## Li₅TcO₆ (space group C2/m, No. 12)
ML-DFT (r2SCAN) results
electron effective mass mn* (density of states): 3.5 m₀